Neural-network predictions for real and hypothetical materials (not calculations).

Task: estimate the ML-r²SCAN result for amorphous Fe75Al17Zr8 oxide (remark: a learned potential made the glass).
Answer: DC dielectric constant 14.8

Q: What does ML-r²SCAN give for a-Pb0.74Y0.21Al0.05Ox (remark: a learned potential made the glass)?
A: The DC dielectric constant is 18.6.

Task: estimate the ML-r²SCAN result for amorphous silicon lanthanum oxynitride (Si0.52La0.48O0.955N0.537) (remark: a learned potential made the glass).
Answer: DC dielectric constant 17.0

Q: What does ML-r²SCAN give for a-Ta0.84Si0.07Ti0.06Ga0.03Ox (remark: a learned potential made the glass)?
A: The DC dielectric constant is 17.2.

Task: estimate the ML-r²SCAN result for amorphous B86Nb14 oxide (remark: a learned potential made the glass).
Answer: DC dielectric constant 5.21

Q: What does ML-r²SCAN give for a-Sn0.45In0.21Ga0.2Hf0.14Ox (remark: a learned potential made the glass)?
A: The DC dielectric constant is 15.0.

Task: estimate the ML-r²SCAN result for a-Ge0.56La0.26Zr0.18Ox (remark: a learned potential made the glass).
Answer: DC dielectric constant 14.2

Task: estimate the ML-r²SCAN result for amorphous Hf57C31Ba12 oxide (remark: a learned potential made the glass).
Answer: DC dielectric constant 13.4

Task: estimate the ML-r²SCAN result for a-Si0.3P0.29H0.29Hf0.12 (ρ = 2.541 g/cm³) (remark: a learned potential made the glass).
Answer: DC dielectric constant 17.2

Task: estimate the ML-r²SCAN result for amorphous magnesium silicon tungsten oxynitride (Mg0.64Si0.25W0.11O0.829N0.427) (remark: a learned potential made the glass).
Answer: DC dielectric constant 10.7

Task: estimate the ML-r²SCAN result for a-S0.46In0.27Te0.16Se0.11 (remark: a learned potential made the glass).
Answer: DC dielectric constant 19.5

Q: What does ML-r²SCAN give for a-In0.51Se0.23As0.13Te0.13 (remark: a learned potential made the glass)?
A: The DC dielectric constant is 24.3.